| Crystal | Functional | Remark | E$_F$ − E$_v$ at the interface [eV] |
|---|---|---|---|
| ZrZn on c-BN(110) | ML-r2SCAN with HSE06 band edges | this method failed a lab check | 2.8 |
| Pd$_5$In$_3$/Si (100), with segregated Ge | ML-r2SCAN with HSE06 band edges | this method failed a lab check | 0.6 |
| NbGa3 on ZnSe(001) | ML-r2SCAN with HSE06 band edges | this method failed a lab check | 1.4 |
| LaRu2 on α-Ga2O3(0001) | ML-r2SCAN with HSE06 band edges | this method failed a lab check | 4.5 |
| VPd3 on SiGe(001) | ML-r2SCAN with HSE06 band edges | this method failed a lab check | 0.3 |
| TiSb$_2$/Si (110) | ML-r2SCAN with HSE06 band edges | this method failed a lab check | 0.7 |
| TiC/diamond (111) | ML-r2SCAN with HSE06 band edges | this method failed a lab check | 1.0 |
| Zn on H-terminated diamond(110) | ML-r2SCAN with HSE06 band edges | this method failed a lab check | 0.3 |
| Ti5Si3 on AlGaN2(000-1) | ML-r2SCAN with HSE06 band edges | this method failed a lab check | 2.6 |
| Sc$_3$In/AlGaSb$_2$ (001) | ML-r2SCAN with HSE06 band edges | this method failed a lab check | 0.6 |
| WN/AlN (000-1) | ML-r2SCAN with HSE06 band edges | this method failed a lab check | 2.8 |
| Ni$_4$B$_3$/AlAs (001) | ML-r2SCAN with HSE06 band edges | this method failed a lab check | 1.1 |
| V$_3$Sb/AlN (000-1) | ML-r2SCAN with HSE06 band edges | this method failed a lab check | 3.4 |
| Ca$_5$Ge$_3$/AlN (0001) | ML-r2SCAN with HSE06 band edges | this method failed a lab check | 3.7 |
| TaCr$_2$/CdS (0001) | ML-r2SCAN with HSE06 band edges | this method failed a lab check | 2.3 |
| Hf$_2$Si/ZnTe (110) | ML-r2SCAN with HSE06 band edges | this method failed a lab check | 1.0 |
| MgB$_2$/Si (100) | ML-r2SCAN with HSE06 band edges | this method failed a lab check | 0.7 |
| ReO3 on Ge(001) | ML-r2SCAN with HSE06 band edges | this method failed a lab check | 0.2 |
| ScRu on ZnO(10-10) | ML-r2SCAN with HSE06 band edges | this method failed a lab check | 2.8 |
| Zr$_2$Ag/AlN (10-10) | ML-r2SCAN with HSE06 band edges | this method failed a lab check | 3.3 |
| RhPb$_2$/Si (100), with segregated F | ML-r2SCAN with HSE06 band edges | this method failed a lab check | 0.5 |
| VIr/AlAs (110) | ML-r2SCAN with HSE06 band edges | this method failed a lab check | 1.2 |
| LaGa$_2$/InAlP$_2$ (001) | ML-r2SCAN with HSE06 band edges | this method failed a lab check | 1.4 |
| V/ZnO (10-10) | ML-r2SCAN with HSE06 band edges | this method failed a lab check | 2.7 |